{"formula": "hexagonal MoTe2 (0001) on top of hexagonal SrP (10-10)", "xc": "ML-r2SCAN+rVV10", "remark": "this method failed a lab check", "work of separation [J/m²]": 0.62}
{"formula": "monoclinic NbSb2 (20-1) on top of perovskite GdScO3 (110)", "xc": "ML-r2SCAN+rVV10", "remark": "this method failed a lab check", "work of separation [J/m²]": 0.92}
{"formula": "tetragonal Ta5Si3 (110) on top of rhombohedral LaCuO2 (11-20)", "xc": "ML-r2SCAN+rVV10", "remark": "this method failed a lab check", "work of separation [J/m²]": 2.38}
{"formula": "hexagonal LiPd (10-10) on top of cubic PbSe (110)", "xc": "ML-r2SCAN+rVV10", "remark": "this method failed a lab check", "work of separation [J/m²]": 1.55}